## Y5Pt4 in No. 62, (001) face
ML-r2SCAN results
adsorption energy of OOH by r2SCAN: 1.11 eV